Estimated by a model fitted to DFT

ML-DFT-HSE06 gives interstitial Be next to interstitial H in monoclinic HfO2 in P21/c (remark: shallow levels aren't counted) a (+/3+) charge transition level above the VBM of 3.16 eV.
surrogate DFT-HSE06 predicts that the Cl–Te complex (Cl_As–Te_As) in ZB AsGa has a binding energy Eb (Cl_As⁰ + Te_As⁺ -> (Cl_As-Te_As)⁺, positive means attraction) of 0.3 eV.
ML-DFT-HSE06 gives the Hf–N complex (Hf_Mo–N_S) in molybdenite (MoS2) in P63/mmc (remark: shallow levels aren't counted) a (2-/-) charge transition level above the VBM of 0.83 eV.
ML-predicted DFT-r2SCAN gives migration of the As_N–v_N pair in β-N4Si3 (3+ charge state) a migration barrier of 3.89 eV.
ML-estimated DFT-HSE06 predicts that the Mn–Na complex (Mn_Al–Na_i) in wurtzite AlN in P63mc has a binding energy Eb (Fermi level at the conduction band minimum, positive means attraction) of 0.81 eV.
ML-DFT-HSE06 gives the Ni–vacancy complex (Ni_Ga–v_Ga) in wurtzite GaN (remark: shallow levels aren't counted) a (4-/3-) charge transition level above the VBM of 2.96 eV.
surrogate DFT-HSE06 predicts that the Sn–Y complex (Sn_Al–Y_Al) in α-Al2O3 (remark: shallow levels aren't counted) has a (-/+) charge transition level above the VBM of 5.73 eV.
estimated DFT-HSE06 gives the Pd–Cr complex (Pd_Si–Cr_i) in c-Si a binding energy Eb (Pd_Si⁻ + Cr_i⁺ -> (Pd_Si-Cr_i)⁰, positive means attraction) of 1.36 eV.
ML-estimated DFT-HSE06 gives a defect pair of Te on the C site and vanadium on the Si site in 4H-CSi a binding energy Eb (Te_C²⁺ + vanadium_Si⁺ -> (Te_C-vanadium_Si)³⁺, positive means attraction) of 0.25 eV.
ML-estimated DFT-r2SCAN gives interstitial Be (Be_i) diffusion in rutile GeO2 (2+ charge state) a migration barrier of 0.73 eV.
estimated DFT-r2SCAN predicts that Sb migration by the interstitial mechanism in ZrO2 in P21/c (monoclinic, charge +1) has a migration barrier of 2.35 eV.
surrogate DFT-HSE06 predicts that the Mg–Li complex (Mg_Sn–Li_i) in cassiterite (O2Sn) (remark: shallow levels aren't counted) has a (0/+) charge transition level above the VBM of 0.57 eV.
surrogate DFT-HSE06 predicts that the Fe–N complex (Fe_Zn–N_O) in monoclinic GaInO4Zn in P2/m (ordered alloy phase) (remark: shallow levels aren't counted) has a (-/0) charge transition level above the VBM of 2.86 eV.
ML-DFT-HSE06 predicts that migration of the Mn_Ge–v_Ge pair in diamond-cubic Ge (neutral charge state) has a migration barrier of 1.02 eV.
ML-predicted DFT-HSE06 gives the Co–N complex (Co_i–N_i) in cubic C in Fd-3m (remark: shallow levels aren't counted) a (-/0) charge transition level above the VBM of 5.17 eV.
estimated DFT-HSE06 gives the Al–Li complex (Al_Sr–Li_Sr) in tetragonal O3SrTi (remark: shallow levels aren't counted) a (0/2+) charge transition level below the CBM of 3.01 eV.